Machine-learning estimates, not calculations

Calculations on one Sr atom in place of a host Si atom immediately neighbouring a single Ag atom replacing Si in zinc-blende SiGe (an ordered alloy) with ML-predicted HSE06 yield a binding energy of the -2 complex of 0.3 eV. Calculations on the first-neighbour pair formed by the Cr interstitial and substitutional Si on the Hf site in polar orthorhombic HfO2 with estimated HSE06 (remark: shallow levels aren't counted) yield a transition level above valence band (+1/0) of 3.89 eV. Calculations on the Ga_Si-Zn_Si pair in 4H-SiC (P63mc) with ML-HSE06 yield a binding energy (Fermi level at the valence band's top) of 0.22 eV. With estimated HSE06, we obtain for the Se_N-V_Ga complex in wurtzite GaN (P63mc) a neutral binding energy of 4.5 eV. Calculations on the Ge_Si-V_Si complex in diamond cubic Si (Fd-3m) with ML-predicted HSE06 yield a E_B (neutral) of 0.43 eV. Calculations on the Se_O-V_O pair, q = 0 in TiO2 (rutile) with surrogate r2SCAN yield a migration enthalpy of 2.49 eV. With ML-predicted HSE06, we obtain for N on P's site next to a vacancy of In in ZB InP a binding energy of the -1 complex of 0.39 eV. With ML-predicted HSE06, we obtain for S substituting for O and a single In atom replacing Mg on neighbouring sites in MgO (Fm-3m) a pair binding energy (In_Mg(0) + S_O(0) → In_Mg–S_O(0)) of 0.29 eV. With ML-predicted HSE06, we obtain for substitutional In on the Zn site adjacent to I occupying one O site in wurtzite ZnO (P63mc) a binding energy (positive if they attract) (Fermi level at mid-gap) of -0.66 eV. With estimated HSE06, we obtain for the Ca_In-N_O complex in bixbyite In2O3 (Ia-3) a binding energy (positive if they attract) (between neutral defects) of 1.44 eV. Calculations on substitutional Be on the Ti site immediately neighbouring the P_Ti substitutional defect in tetragonal SrTiO3 with surrogate HSE06 yield an equilibrium binding energy at the host's own trapped hole's level of 0.32 eV. With estimated HSE06, we obtain for Pd(i)^+2 in Si2N2O (Cmc21) (orthorhombic) an energy barrier for diffusion (excluding formation) of 0.57 eV. Calculations on the nearest-neighbour configuration of an interstitial H atom and substitutional Li on the Si site in beta-Si3N4 (P63/m) with ML-predicted HSE06 (remark: shallow levels aren't counted) yield a thermodynamic 0/-1 level above the valence band of 1.24 eV. Calculations on a vacancy on the B site beside a F atom occupying a N site in bulk hexagonal BN with surrogate HSE06 (remark: shallow levels aren't counted) yield a +1/0 thermodynamic level below the CBM of 3.08 eV. Calculations on a nearest-neighbor pair of a zinc atom occupying a zirconium site and silicon on the hafnium site in Hf0.5Zr0.5O2 in hafnia's polar orthorhombic form, with Hf and Zr in alternate (001) planes with ML-estimated HSE06 yield a binding energy (attraction positive) for Si_Hf(0) + Zn_Zr(-2) → Si_Hf–Zn_Zr(-2) of 0.62 eV. Calculations on the first-neighbour pair formed by one Al atom in place of a host C atom and the Cu_i defect in cubic diamond (C) with ML-estimated HSE06 yield a E_B (neutral) of 4.29 eV. With estimated r2SCAN, we obtain for vacancy-assisted Br on O sites (with V_O) with charge -1 in α-Al2O3 a hopping barrier for long-range diffusion of 5.12 eV. With surrogate HSE06, we obtain for the Si_O substitutional defect adjacent to Mo occupying one Ce site in fluorite CeO2 (remark: shallow levels aren't counted) a ε(+8/+6) referenced to the valence band edge of 1.36 eV. Calculations on the Ca_Zr-Na_i pair in baddeleyite (ZrO2) with ML-estimated HSE06 yield an energy lowering upon pairing, Ca_Zr(-2) + Na_i(+1) → Ca_Zr–Na_i(-1) of 0.67 eV. Calculations on a complex of Sc on the W sublattice and a single Mg atom replacing W at nearest-neighbour separation in bulk 2H-WS2 with surrogate HSE06 (remark: shallow levels aren't counted) yield a 0/-1 thermodynamic level (from VBM) of 0.07 eV. With ML-predicted HSE06, we obtain for In on Ga's site next to interstitial vanadium (V, which isn't a vacancy) in zinc-blende GaAs (F-43m) an association energy for (In_Ga-vanadium_i)²⁺ from In_Ga⁰ + vanadium_i²⁺ (positive if bound) of 0.06 eV. With ML-HSE06, we obtain for a complex of a single Ta atom replacing Sc and an empty Sc lattice site at nearest-neighbour separation in cubic Sc2O3 (Ia-3) (remark: shallow levels aren't counted) a position of the -2/-3 level above the VBM of 5.5 eV. With estimated HSE06, we obtain for the K-on-Ga substitution directly beside one Sc atom in place of a host Zn atom in InGaZnO4 (P2/m) (an ordered alloy) a defect-pair binding energy for K_Ga(+1) + Sc_Zn(+1) → K_Ga–Sc_Zn(+2) of -0.05 eV. Calculations on migration of interstitial Sn in ZnTe (F-43m) (zinc-blende, charge 0) with surrogate HSE06 yield a migration barrier of 0.68 eV. With ML-predicted HSE06, we obtain for S atom at an interstitial site in charge state -2 in rutile GeO2 a hopping barrier for long-range diffusion of 0.56 eV. Calculations on a single Na atom replacing Y in the first coordination shell of the Ba_Y substitutional defect in cubic Y2O3 (Ia-3) with estimated HSE06 (remark: shallow levels aren't counted) yield an energy of the 0/-1 transition below the conduction band bottom of 4.66 eV. With estimated HSE06, we obtain for the Sr_Al-Co_i pair in wurtzite AlN a binding energy at E_F = mid-gap of 0.92 eV. With ML-predicted HSE06, we obtain for an extra, interstitial Be atom beside In substituting for Ge in diamond-cubic Ge (Fd-3m) (remark: shallow levels aren't counted) a transition level for +1/-1 relative to the VBM of 0.69 eV. Calculations on a K_Sn substitution paired with Ta on the Sn site in rutile SnO2 with ML-HSE06 yield an energy gain upon K_Sn(-2) + Ta_Sn(+1) → K_Sn–Ta_Sn(-1) of 1.41 eV. Calculations on a Li interstitial beside Al substituting for Si in α-quartz SiO2 with ML-predicted HSE06 yield an energy released by the reaction Al_Si(0) + Li_i(+1) → Al_Si–Li_i(+1) of 0.27 eV. With surrogate HSE06, we obtain for the 1NN complex of Zr substituting for La with the Zn_La substitutional defect in rhombohedral LaAlO3 (R-3c) (remark: shallow levels aren't counted) a -2/-3 thermodynamic level (from VBM) of 5.22 eV. With ML-predicted HSE06, we obtain for Cl replacing a Se atom next to substitutional Mg on the W sublattice in 2H-WSe2 a binding energy with pair and constituents neutral of 2.36 eV.